# Predictions of a model fitted to DFT

With ML-HSE06 on a learned potential's paths, we obtain for Be migration by the vacancy mechanism in Be8TeSe7 (space group F-43m) (charge: 2, path: the easiest) a diffusion barrier of 1.58 eV.
Calculations on a dilute Ba dopant in Nb (space group P6/mmm) with ML-DFT (r2SCAN) yield an enthalpy of dissolution of the solute from its elemental form of 4.10 eV.